- LiZn(SeO4)F(100) surface [C2/c, No. 15], from the bulk band edges: ML-r²SCAN electron affinity 4.37 eV
- Fe4OF7(010) surface [P2_1, No. 4], from the bulk band edges: ML-HSE06 electron affinity 3.99 eV
- strontium chromate(VI) [Pnma, No. 62], (201) slab, from the bulk band edges: ML-HSE06 electron affinity 4.50 eV
- Cu8GeSe6(010) surface [Pmn2_1, No. 31], from the bulk band edges: ML-HSE06 electron affinity 4.40 eV
- TlBa2Cr2F11(101) surface [I4/mmm, No. 139], from the bulk band edges: ML-r2SCAN+U electron affinity 2.33 eV
- Cr2WO5(10-3) surface [P2_1/c, No. 14], from the bulk band edges: ML-r2SCAN+rVV10 electron affinity 4.17 eV
- Y2AgCuO4 [P-6m2], (10-12) surface, from the bulk band edges: ML-r²SCAN electron affinity 1.98 eV
- ordered Hf0.875Zr0.125O2(001) surface [P-1, No. 2], from the bulk band edges: ML-r²SCAN electron affinity 2.69 eV
- TbFeO4Co [P21/c], (010) surface, from the bulk band edges: ML-r²SCAN (remark: 4f levels left out) electron affinity 3.90 eV
- Tl5Se2Cl(001) surface [I4/mcm, No. 140], from the bulk band edges: ML-HSE06 electron affinity 3.44 eV
- BaPt(AsO4)2(110) surface [C2/m, No. 12], from the bulk band edges: ML-HSE06 electron affinity 4.61 eV
- Sr3Zr2O7(100) surface [I4/mmm, No. 139], from the bulk band edges: ML-r²SCAN electron affinity 0.80 eV
- RbH2PSe2(10-1) surface [C2/c, No. 15], from the bulk band edges: ML-HSE06 electron affinity 2.47 eV
- Mg3BeZn4Te8 [Cc], (10-1) surface, from the bulk band edges: ML-HSE06 electron affinity 2.99 eV
- Ca2GaRuO6(001) surface [P2_1/c, No. 14], from the bulk band edges: ML-HSE06 electron affinity 3.16 eV
- sodium zinc antimonide(001) surface [Pnma, No. 62], from the bulk band edges: ML-r2SCAN+rVV10 electron affinity 2.67 eV